Predictions of a model fitted to DFT (not simulated directly)

ML-r2SCAN+rVV10 run on melt-quenched amorphous Si9Se75S16 (remark: a learned potential made the glass) finished: Young's modulus (Y) = 11.1 GPa
ML-r2SCAN+rVV10 run on amorphous Se45Nb29Pb26 oxide (remark: a learned potential made the glass) finished: Young's modulus (Y) = 40.3 GPa
ML-r2SCAN+rVV10 run on melt-quenched amorphous 42.8SiO2–41.6HfO2–15.6La2O3 (mol%) (remark: a learned potential made the glass) finished: Young's modulus (Y) = 92 GPa
ML-r2SCAN+rVV10 run on melt-quenched amorphous 51.5Ta2O5–48.5BaO (mol%) (remark: a learned potential made the glass) finished: Young's modulus (Y) = 64 GPa
ML-r2SCAN+rVV10 run on melt-quenched amorphous As25Sb18Ga9Se48 (remark: a learned potential made the glass) finished: Young's modulus (Y) = 22.5 GPa
ML-r2SCAN+rVV10 run on melt-quenched amorphous As57Se31Te12 (remark: a learned potential made the glass) finished: Young's modulus (Y) = 18.1 GPa
ML-r2SCAN+rVV10 run on amorphous Al57Si43 oxynitride with 35% N (remark: a learned potential made the glass) finished: Young's modulus (Y) = 166 GPa
ML-r2SCAN+rVV10 run on melt-quenched amorphous 40.2Y2O3–42.5TiO2–15Ta2O5–2.4Nb2O5 (mol%) (remark: a learned potential made the glass) finished: Young's modulus (Y) = 115 GPa
ML-r2SCAN+rVV10 run on melt-quenched amorphous 78.2Al2O3–18.2SiO2–3.6Y2O3 (mol%) (remark: a learned potential made the glass) finished: Young's modulus (Y) = 147 GPa
ML-r2SCAN+rVV10 run on melt-quenched amorphous 29.1Al2O3–28.3Ta2O5–42.5HfO2 (mol%) (remark: a learned potential made the glass) finished: Young's modulus (Y) = 124 GPa
ML-r²SCAN run on amorphous Co75Al18P7 (remark: a learned potential made the glass; the modulus is about 15% above a fully relaxed glass's) finished: Young's modulus (Y) = 157 GPa
ML-r2SCAN+rVV10 run on amorphous C54Si46 at 2.594 g/cm³ (remark: a learned potential made the glass) finished: Young's modulus (Y) = 252 GPa